Zr3Pt2IrZn3 (space group P-62m) by ML-r2SCAN → states at Fermi level with spin-orbit coupling 0.62 per eV per atom
Pd7InAs2P2 (space group I4/mmm) by ML-r2SCAN → states at Fermi level with spin-orbit coupling 0.30 per eV per atom
VNiPt2 (space group P4/mmm) by ML-r2SCAN → states at Fermi level with spin-orbit coupling 0.9 per eV per atom
Pd5AlAg2 (space group Pbam) by ML-r2SCAN → states at Fermi level with spin-orbit coupling 0.31 per eV per atom
Ca7LaZr7TiPd16 (space group P312) by ML-r2SCAN → states at Fermi level with spin-orbit coupling 0.64 per eV per atom
Ti2Sr3Zn2 (space group C2/m) by ML-r2SCAN → states at Fermi level with spin-orbit coupling 0.59 per eV per atom
Rh3Sc2Pu (space group Cmmm) by ML-r2SCAN → states at Fermi level with spin-orbit coupling 0.61 per eV per atom
GeNb3O6 (space group P63/mcm) by ML-r2SCAN → states at Fermi level with spin-orbit coupling 0.24 per eV per atom
Ba2Sr3Sb3 (space group P63/mcm) by ML-r2SCAN+rVV10 → states at Fermi level with spin-orbit coupling 0.12 per eV per atom
LiSnSb (space group P63mc) by ML-r2SCAN+rVV10 → states at Fermi level with spin-orbit coupling 0.029 per eV per atom
MgPt6Au2 (space group P42/mnm) by ML-r2SCAN → states at Fermi level with spin-orbit coupling 0.8 per eV per atom
Sc2Ti4Sb2Pd11 (space group Cmmm) by ML-r2SCAN → states at Fermi level with spin-orbit coupling 0.50 per eV per atom
Ca2Au3Al4Ag2 (space group Cmmm) by ML-r2SCAN → states at Fermi level with spin-orbit coupling 0.38 per eV per atom
Y5Ir2Al (space group I4/mcm) by ML-r2SCAN → states at Fermi level with spin-orbit coupling 0.8 per eV per atom
Sn5Ir4Si10 (space group P4/mbm) by ML-r2SCAN → states at Fermi level with spin-orbit coupling 0.29 per eV per atom
TlHf2S4 (space group P21/m) by ML-r2SCAN → states at Fermi level with spin-orbit coupling 0.35 per eV per atom